Estimates for ideal, clean interfaces

With ML-estimated r²SCAN+rVV10, we obtain for a NbRu(110)/CaGeN₂(001) stack (remark: this method failed a lab check: work of separation) an ideal work of separation of 3.3 J/m².